{"compound": "BeS(110) covered by CrB4(100)", "method": "ML-r²SCAN+rVV10 with HSE06 band edges", "remark": "this method failed a lab check", "electron barrier height [eV]": 1.69}
{"compound": "La2ReTe", "space_group": "No. 2", "method": "ML-DFT (r2SCAN)", "ΔHf [eV/atom]": -0.85}
{"compound": "Tl(0001) on top of fluorite-type ThO2(110)", "method": "ML-r²SCAN+rVV10 with HSE06 band edges", "electron barrier height [eV]": 2.95}
{"compound": "BeSiN2", "space_group": "I-42d", "system": "interstitial N", "method": "ML-hybrid DFT (HSE06)", "remark": "further charges may be stable", "E(−/0) - E_VBM [eV]": 3.29}
{"compound": "thallium tetrafluoroaluminate", "space_group": "No. 123", "method": "ML-DFT (r2SCAN)", "electron effective mass m* [m_0]": 0.59}
{"compound": "chromium orthoniobate", "space_group": "No. 109", "method": "ML-hybrid DFT (HSE06)", "ion-clamped dielectric constant": 5.42}
{"compound": "GdPo2GeAu3O12", "space_group": "P21/c", "method": "ML-DFT (r2SCAN)", "optical dielectric constant calculated with r2SCAN": 6.07}
{"compound": "PrRbSe4Si", "space_group": "No. 4", "method": "ML-GW (G0W0 from r²SCAN)", "remark": "4f levels left out", "predicted Eg [eV]": 3.89}
{"compound": "Ir3Pd", "space_group": "Pnma", "system": "(101) surface", "method": "ML-DFT (r2SCAN)", "γ_surf [J/m^2]": 2.36}
{"compound": "O6Pt3Zn", "space_group": "No. 65", "method": "ML-r²SCAN+U", "remark": "without LO-TO splitting", "highest phonon wavenumber at q = 0 (without LO–TO splitting) [cm-1]": 749}
{"compound": "Te4ThTl4(10-1) surface", "space_group": "No. 12", "system": "from the bulk band edges", "method": "ML-r²SCAN+rVV10", "IP [eV]": 4.58}
{"compound": "a-GaGeTe (atomic ratio Ga:Ge:Te = 16:6:78)", "method": "an ML model of a learned potential", "dens. [g/cm3]": 5.43}
{"compound": "Ag2LiPSe3Te(110) surface", "space_group": "No. 31", "method": "ML-DFT (r2SCAN)", "γ_surf [J/m^2]": 0.17}
{"compound": "C10H9NO5S", "space_group": "P21/c", "system": "(100) surface", "method": "ML-DFT (r2SCAN)", "γ_surf [J/m^2]": 0.08}
{"compound": "O6RhRuSr2", "space_group": "No. 148", "system": "T = 300 K", "method": "ML-DFT (r2SCAN)", "isotopically pure κph [W/m-K]": 2.43}
{"compound": "CoSiB metallic glass (atomic ratio Co:Si:B = 65:6:29)", "method": "ML-DFT (r2SCAN)", "remark": "a learned potential made the glass", "energy of formation from the elements [eV/atom]": -0.05}